1. a-Si0.75Al0.17Sn0.08O1.915: ML-r²SCAN with HSE06's shift (remark: a learned potential made the glass; this method failed a lab check) predicted Tauc optical gap 5.18 eV
2. a-AlBaYSiOxNy (Al:Ba:Y:Si = 51:24:13:12, O:N = 37:63): ML-DFT (r2SCAN) (remark: a learned potential made the glass) static dielectric constant ε0 13.1
3. Fm-3m ScB12(111) on Fm-3m Ir(111): ML-r²SCAN+rVV10 (remark: this method failed a lab check) separation work 5.89 J m-2
4. zinc diphosphide (ZnP2) (Pna21), (100) surface plane, from the bulk band edges: ML-hybrid DFT (HSE06) VBM depth below vacuum 5.25 eV